Surrogate-model predictions

According to estimated HSE06 hybrid DFT, migration of the chromium interstitial in wurtzite zinc oxide (q = +1) has a migration barrier of 0.83 eV.

According to estimated HSE06 hybrid DFT, the tungsten–vacancy pair moving on the cadmium sublattice in zinc-blende cadmium telluride (q = 0) has a migration barrier of 1.83 eV.

At the ML-predicted r2SCAN meta-GGA level, migration of the gallium interstitial in hexagonal lanthanum oxide (q = -1) shows a migration barrier of 0.82 eV.

According to ML-estimated r2SCAN meta-GGA, migration of the antimony interstitial in zinc-blende ZnTe (q = +3) has a migration barrier of 1.22 eV.

According to ML-predicted HSE06 hybrid DFT, the carbon–vacancy pair moving on the gallium sublattice in zinc-blende gallium antimonide (q = -2) has a migration barrier of 2.23 eV.

According to ML-predicted r2SCAN meta-GGA, migration of the boron interstitial in wurtzite aluminum nitride (q = +1) has a migration barrier of 1.19 eV.

According to surrogate r2SCAN meta-GGA, migration of the bromine interstitial in rutile germanium dioxide (q = +3) has a migration barrier of 1.53 eV.

According to surrogate r2SCAN meta-GGA, Re migration by the vacancy mechanism in BAs (F-43m) (zinc-blende, on B's site, paired with a vacancy of B, charge -1) has a migration barrier of 3.52 eV.

At the surrogate r2SCAN meta-GGA level, the carbon–vacancy pair moving on the oxygen sublattice in bixbyite scandium oxide (q = +2) shows a migration barrier of 2.14 eV.

According to ML-estimated r2SCAN meta-GGA, the sulfur–vacancy pair moving on the carbon sublattice in 4H-silicon carbide (q = +1) has a migration barrier of 4.25 eV.

According to surrogate HSE06 hybrid DFT, migration of the chromium interstitial in garnet YAG (q = +3) has a migration barrier of 1.21 eV.

At the ML-predicted HSE06 hybrid DFT level, migration of the tin interstitial in bixbyite indium oxide (q = +2) shows a migration barrier of 1.45 eV.